Estimates, from a fitted model

Columns: ML-estimated transverse velocity [km/sec]; ML-estimated mean atomic volume [Å³]
Be<sub>2</sub>CO<sub>4</sub>: 4.78 9.42
Ru<sub>2</sub>P<sub>3</sub>: 4.19 14.31
Rb0.93Mo3Se2.97S0.03: 1.74 24.0
LuCoSb [F-43m]: 2.33 19.65
IrPbClO<sub>2</sub> [Cmcm]: 1.82 16.48
Sm<sub>4</sub>RuCd: 1.77 27.4
Rh<sub>0.95</sub>Ni<sub>0.05</sub>: 3.45 13.71
SrZrCdSi2S8: 2.54 22.8
Y<sub>0.1</sub>Nd<sub>0.9</sub>MoCo: 1.76 18.73
Ti<sub>0.6</sub>Al<sub>0.4</sub>: 4.17 16.71
Rb3Al3In2GeSe7: 1.67 30.1
Ta<sub>2</sub>InC: 2.83 15.39
Na2GeS3: 2.15 23.6
MgInAsSe [R3m]: 2.16 26.9
BaN<sub>0.05</sub>S<sub>0.95</sub>O<sub>4</sub>: 2.16 14.63
CdInCuS3: 2.14 22.4
Eu<sub>2</sub>Cd<sub>0.03</sub>Zn<sub>0.97</sub>Sb<sub>2</sub>: 2.00 29.8
Zr<sub>1.1088</sub>Sc<sub>0.0112</sub>Ir<sub>0.98</sub>Sb<sub>0.9</sub>: 2.53 20.4
niobium dinitride (NbN<sub>2</sub>): 5.2 9.64
HfC4S8: 1.77 23.4
SrFe<sub>2</sub>As<sub>1.2</sub>P<sub>0.8</sub>: 2.77 18.02
BaSn7P10: 2.56 23.8
Mg<sub>2</sub>Ge<sub>0.395</sub>Si<sub>0.395</sub>Sn<sub>0.2</sub>Sb<sub>0.01</sub> [Fm-3m]: 3.89 22.3
Sr<sub>0.92</sub>Ni<sub>4</sub>Sb<sub>10.64</sub>Sn<sub>1.36</sub>: 2.40 23.1
AsCdSbSn: 1.86 30.4
HfFeMo: 2.48 15.92
AgNiSb<sub>2</sub>: 1.96 19.91
TiCoSb0.8Ge0.2: 3.23 16.30
BaAg<sub>2</sub>Ge: 1.61 25.0
VCu<sub>3</sub>: 2.61 12.33
K<sub>2</sub>Eu<sub>2</sub>MnSe<sub>3</sub>O<sub>13</sub>: 2.31 15.12
Pr3Al5O12: 4.27 11.54